Compound, Symmetry, Theory, Density of states at the Fermi energy including spin-orbit interaction [per eV per atom]
tetragonal ordered Zr0.5Ti0.5Ta, "P4_2/mmc, #131", ML-r2SCAN, 1.23